These calculated values have been blurred a little, so none is exact.

With the approximate hybrid DFT (HSE06) functional, the ε(+1/0) − E_v for substitutional magnesium on the aluminum site adjacent to substitutional zinc on the aluminum site in wurtzite AlN (P63mc) works out to 0.51 eV.
Entry for a substitutional gold dopant adjacent to a sodium interstitial in c-Si: approximate hybrid DFT (HSE06) E_c − ε(0/-1) = about 0.55 eV.
The approximate r2SCAN+rVV10 with HSE06 band edges functional places the conduction band offset of PdS2 with respect to ZrSeS for a PdS2/ZrSeS heterobilayer at about 0.56 eV.
The approximate DFT (r2SCAN) result for the maximum saddle-point energy of jumps in which the solute moves of V_Al-mediated Si_Al diffusion in wurtzite AlN (charge state -2) is 3.52 eV.
Within approximate DFT (r2SCAN), the formation energy ΔE_f per vacancy for V_W-mediated Au_W diffusion in bcc W comes to about 4.1 eV.
In this work, the conduction band offset of GaAs with respect to Ge for the interface of GaAs grown on (001) germanium at the approximate DFT (r2SCAN) level is about -0.25 eV.
Note that the approximate r2SCAN+rVV10 with HSE06 band edges valence band offset of Ga2AsP with respect to ScVO4 for a Ga2AsP(100) [zincblende (110)]/ScVO4(101) junction is about 3.13 eV.
For S_Ge at the a-Ti0.50(Si,Ge)0.50/Si0.5Ge0.5 interface (wide sample 3, plane 1, site 7, neighbors: 3 Ti, 2 Ge, 1 Si), the electron barrier height shift at the approximate r2SCAN (Ansatz, on VASP's structure, k points: 3) level of theory is about -0.03 eV.
The predicted upper limit of the migration energy for three-dimensional diffusion for V_O-mediated N_O diffusion in rhombohedral LiTaO3 (charge state +1), using approximate DFT (r2SCAN), is about 1.86 eV.
